Machine-learning estimates, not calculations

## tetragonal Ba2TiSi2O8 (110) grown on rhombohedral CaSnF6 (01-12)
ML-r2SCAN+rVV10 results
work of separation: 0.9 J/m²

## monoclinic NbTe2 (10-1) grown on trigonal Hf2N2S (01-11)
ML-r2SCAN+rVV10 results
remark: this method failed a lab check: work of separation
work of separation: 0.8 J/m²

## orthorhombic SrSnO3 (001) grown on orthorhombic CaZrO3 (100)
ML-r2SCAN+rVV10 results
work of separation: 3.1 J/m²

## B2 VTc (100) grown on cubic CoAl (110)
ML-r2SCAN+rVV10 results
work of separation: 4.2 J/m²

## Pm-3m RbAu(100) on P-3m1 La2O2Se(01-11)
ML-r2SCAN+rVV10 results
work of separation: 0.6 J/m²

## cubic Mo3Si (110) grown on fluorite-type PrH2 (110)
ML-r2SCAN+rVV10 results
work of separation: 2.8 J/m²

## tetragonal MoSi2 (110) grown on rhombohedral KNdTe2 (0001)
ML-r2SCAN+rVV10 results
remark: this method failed a lab check: work of separation
work of separation: 0.4 J/m²

## P-3m1 PtTe2(0001) on Im-3m Cr(100)
ML-r2SCAN+rVV10 results
work of separation: 1.6 J/m²

## α-Ga (100) grown on cubic SrSe (100)
ML-r2SCAN+rVV10 results
remark: this method failed a lab check: work of separation
work of separation: 0.6 J/m²

## Fm-3m Ir(100) on Fm-3m Cu(111)
ML-r2SCAN+rVV10 results
work of separation: 4.5 J/m²

## orthorhombic Pb3O4 (110) grown on trigonal BiPO4 (0001)
ML-r2SCAN+rVV10 results
work of separation: 0.6 J/m²

## zinc-blende AlSb (110) grown on monoclinic Al2O3 (100)
ML-r2SCAN+rVV10 results
work of separation: 0.2 J/m²

## hexagonal MnBi (10-10) grown on cubic C (111)
ML-r2SCAN+rVV10 results
remark: this method failed a lab check: work of separation
work of separation: 2.9 J/m²

## zinc-blende BeTe (110) grown on cubic Rb2O (110)
ML-r2SCAN+rVV10 results
work of separation: 0.5 J/m²

## TiSi2 (010) [Cmcm] grown on orthorhombic Ag3Sn (001)
ML-r2SCAN+rVV10 results
work of separation: 2.2 J/m²

## cubic NdB6 (111) grown on orthorhombic Ag3Sn (100)
ML-r2SCAN+rVV10 results
work of separation: 1.3 J/m²

## B27-TiB (101) grown on cubic LaSe (100)
ML-r2SCAN+rVV10 results
work of separation: 1.9 J/m²

## Pm-3m ThTe(111) on P63/mmc InSe(0001)
ML-r2SCAN+rVV10 results
remark: this method failed a lab check: work of separation
work of separation: 2.3 J/m²

## cubic LiZn (111) grown on hexagonal VP (10-10)
ML-r2SCAN+rVV10 results
work of separation: 1.6 J/m²

## orthorhombic SrSn (010) grown on monoclinic LaVO4 (010)
ML-r2SCAN+rVV10 results
remark: this method failed a lab check: work of separation
work of separation: 0.8 J/m²

## Pnma Cr3C2(001) on I4/mcm Zr2Si(101)
ML-r2SCAN+rVV10 results
work of separation: 4.2 J/m²

## hexagonal Ni3N (10-11) grown on tetragonal Sn (101)
ML-r2SCAN+rVV10 results
work of separation: 3.3 J/m²

## Fd-3m LaMg2(100) on P63/mmc Tm(0001)
ML-r2SCAN+rVV10 results
work of separation: 2.1 J/m²

## I-42d AgInS2(101) on Pm-3m BaZrO3(110)
ML-r2SCAN+rVV10 results
work of separation: 1 J/m²

## rhombohedral Sb (0001) grown on C40 NbGe2 (0001)
ML-r2SCAN+rVV10 results
work of separation: 1.1 J/m²

## Fd-3m YIr2(111) on P-3m1 PtTe2(0001)
ML-r2SCAN+rVV10 results
work of separation: 2.1 J/m²

## MoSi2-type TaNi2 (001) grown on cubic KCl (100)
ML-r2SCAN+rVV10 results
remark: this method failed a lab check: work of separation
work of separation: 0.5 J/m²

## CuAu (101) bonded to Y2SiO5 (001) (X2 oxyorthosilicate type)
ML-r2SCAN+rVV10 results
remark: this method failed a lab check: a work of adhesion's change between two substrates
work of separation: 0.9 J/m²

## tetragonal FeNi (101) grown on hexagonal TiB2 (10-11)
ML-r2SCAN+rVV10 results
work of separation: 4.5 J/m²

## Pb(111) on Ta-ended TaB2(0001) (aluminium diboride structure)
ML-r2SCAN+rVV10 results
remark: this method has passed no lab check, and failed one on pairs that react
work of separation: 2.6 J/m²

## rutile IrO2 (100) grown on L12 HfIr3 (110)
ML-r2SCAN+rVV10 results
work of separation: 3.7 J/m²

## Hf (0001) bonded to ZnF2 (100) (rutile type)
ML-r2SCAN+rVV10 results
remark: this method has passed no lab check, and failed one on pairs that react
work of separation: 2.9 J/m²